1L GaTe in contact with PtTe$_2$
functional: ML-r²SCAN+rVV10 with HSE06 band edges
remark: this method failed a lab check
Φ$_{Bn}$: 0.8 eV